Neither calculated nor measured, every value below is a machine-learned model's estimate of what the named method would find. Some random noise has been added.

ML-HSE06 | the (Te_S + V_W) complex in 2H-tungsten disulfide (No. 194) | E_bind (neutral defects, isolated defects minus complex) | 0.8 eV
Within ML-HSE06, the E_bind (positive means attraction) for neutral defects for the Ge_Si-Al_i associate in alpha-quartz silica (P3_221) comes to 3.4 eV.
As for an added silver atom on top of the layer next to an adsorbed scandium atom in ML MoS2, the defect-pair binding energy (all species neutral, positive for attraction) with ML-HSE06 comes out at about 1.62 eV.
In the ML-HSE06 description of a vacancy of Zn next to Sb on Zn's site in zinc-blende ZnS (F-43m), the complex binding energy for neutral defects (isolated defects minus complex) is about 4.53 eV.
Going by ML-HSE06, the E_b (positive = bound) for neutral pair from neutral constituents for a bismuth–nickel defect pair (Bi_{O}–Ni_{i}) in bromellite (beryllia) should be 5.21 eV.
Here the pairing energy (neutral defects, > 0 is attractive) for the Cl_i–Mg_Ti center in rutile (titania) is given by ML-HSE06 as 1.7 eV.
The binding energy (neutral pair relative to its separate neutral parts, positive if bound) for the Al_W substitutional defect in the first coordination shell of an adsorbed palladium atom in ML WSe2, according to ML-HSE06, is about 2.51 eV.
For a Ga dopant on a Sr site adjacent to a Sb dopant on a Ti site in antiferrodistortive strontium titanate, the ML-HSE06 binding energy (positive if they attract) (between neutral defects) is 1.0 eV.
For the (Li_Ga + Pt_Ga) complex in monoclinic gallium(III) oxide, ML-HSE06 gives the binding energy (neutral pair from neutral constituents, positive means attraction) as 1.3 eV.
Here the binding energy (neutral defects, positive = bound) for hafnium in an interstitial position next to an oxygen-site vacancy in anatase (titania) is given by ML-HSE06 as -0.3 eV.
Within ML-HSE06, the binding energy (positive if they attract) (between neutral defects) for an aluminum–copper defect pair (Al_{Si}–Cu_{Zr}) in zircon-type O₄SiZr comes to 0.0 eV.
ML-HSE06 association energy (energy released on pairing, with all species neutral) for the first-neighbour pair formed by an added titanium atom on top of the layer and one arsenic atom in place of a host S atom in ML MoS2: about 1.6 eV.
The ML-HSE06 value of the complex binding energy (neutral defects, energy cost of separating the pair) for interstitial C next to interstitial Zn in hexagonal La2O3 (P-3m1) is about 4.4 eV.
According to ML-HSE06, the pair binding energy (energy released on pairing) for neutral pair from neutral constituents for molybdenum at an interstitial site next to a tellurium atom occupying an oxygen lattice site in α-SnO equals -0.2 eV.
We report the ML-HSE06 pairing energy (isolated defects minus complex) for neutral defects for a vacancy of O next to Pd on Al's site in rhombohedral LaAlO3 (R-3c) as 2.69 eV.
Question: For silver on the indium site complexed with vanadium on the indium site in CuAu-type InGaAs2 (chemically ordered alloy), what is the E_bind for neutral pair from neutral constituents (energy cost of separating the pair) in ML-HSE06? Answer: 1.0 eV.
